Machine-learning estimates, not calculations

Within estimated r2SCAN+rVV10, Rh(111) (Fm3̄m) on Sc₂O₂S(0001) (P6₃/mmc) (remark: this method failed a lab check: work of separation) is found to have a W_sep of 1.33 J/m².
Within estimated r2SCAN+rVV10, MgPd(110) (Pm3̄m) on LaNi₂(110) (Fd3̄m) is found to have a W_sep of 2.52 J/m².
Be(101̄0) (P6₃/mmc) on Al₂O₃(100) (C2/m) was studied in estimated r2SCAN+rVV10 (remark: this method failed a lab check: work of separation), where its W_sep equals 0.51 J/m².
Im-3m Li(110) on Fm-3m LiBr(100) was studied in estimated r2SCAN+rVV10 (remark: this method failed a lab check: work of separation), where its W_sep equals 0.34 J/m².
TaO₂(101) (P4₂/mnm) on Ba₃As₂O₈(0001) (R3̄m) was studied in estimated r2SCAN+rVV10 (remark: this method failed a lab check: work of separation), where its W_sep equals 0.51 J/m².
R-3c LaAlO3(0001) on P212121 GeF2(101) was studied in estimated r2SCAN+rVV10, where its W_sep equals 1.3 J/m².
Mo₃Ga(111) (Pm3̄n) on Sr₃SnO(100) (Pm3̄m) was studied in estimated r2SCAN+rVV10, where its W_sep equals 2.25 J/m².
Within estimated r2SCAN+rVV10, P42/mnm SnO2(110) on Cmc21 Ag2GeS3(100) is found to have a W_sep of 0.43 J/m².
AuZn(100) (Pm3̄m) on OsSb₂(101) (Pnnm) was studied in estimated r2SCAN+rVV10 (remark: this method failed a lab check: work of separation), where its W_sep equals 2.12 J/m².
Within estimated r2SCAN+rVV10, Pm-3m MgAg(100) on F-43m BN(100) (remark: this method failed a lab check: work of separation) is found to have a W_sep of 2.26 J/m².
Ta₂Se(001) (P4/nmm) on Mo₅Si₃(110) (I4/mcm) was studied in estimated r2SCAN+rVV10, where its W_sep equals 1.29 J/m².
Within estimated r2SCAN+rVV10, MgGeAs₂(100) (I4̄2d) on Cu₂CdSiTe₄(103) (I4̄2m) is found to have a W_sep of 0.73 J/m².
the La(111)–W₂B(101) interface was studied in estimated r2SCAN+rVV10 (remark: this method has passed no lab check, and failed one on pairs that react), where its W_sep equals 3.39 J/m².
Within estimated r2SCAN+rVV10, Sc₅Ge₃(0001) (P6₃/mcm) on SnTe(111) (Fm3̄m) (remark: this method failed a lab check: work of separation) is found to have a W_sep of 2.07 J/m².
Fe(110) (Im3̄m) on SiO₂(011̄1) (P3₂21) was studied in estimated r2SCAN+rVV10 (remark: this method failed a lab check: work of separation), where its W_sep equals 1.96 J/m².
the Ni(001)–LaAlO₃(101̄0) interface was studied in estimated r2SCAN+rVV10 (remark: this method failed a lab check: a work of adhesion's change between two substrates), where its W_sep equals 1.54 J/m².
Within estimated r2SCAN+rVV10, TaB(010) (Cmcm) on TiB(101) (Pnma) is found to have a W_sep of 5.01 J/m².
Within estimated r2SCAN+rVV10, P63/mmc BaAgSb(0001) on R-3m Bi2Se3(0001) is found to have a W_sep of 0.52 J/m².
Within estimated r2SCAN+rVV10, AuSn(101̄0) (P6₃/mmc) on GaSe(0001) (P6₃/mmc) (remark: this method failed a lab check: work of separation) is found to have a W_sep of 0.28 J/m².
Within estimated r2SCAN+rVV10, Ti₆O(101̄0) (P3̄1c) on Nd₂O₂Se(0001) (P3̄m1) (remark: this method failed a lab check: work of separation) is found to have a W_sep of 2.37 J/m².
Within estimated r2SCAN+rVV10, SrNbO₃(101) (Pnma) on NbN(101̄0) (P6̄m2) is found to have a W_sep of 2.48 J/m².
Within estimated r2SCAN+rVV10, TiSe₂(0001) (P3̄m1) on CdCl₂(0001) (R3̄m) (remark: this method failed a lab check: work of separation) is found to have a W_sep of 0.22 J/m².
the Ce(001)–Li₂O(111) interface was studied in estimated r2SCAN+rVV10 (remark: this method failed a lab check: a work of adhesion's change between two substrates), where its W_sep equals 0.7 J/m².
Within estimated r2SCAN+rVV10, Im-3m Ta(111) on Fm-3m Pd(111) is found to have a W_sep of 4.91 J/m².